Machine-learning estimates, not calculations

I4/mmm In(101) on I-42d CuBS2(110); surrogate r²SCAN+rVV10 (remark: this method failed a lab check: work of separation); work of separation 0.45 J/m^2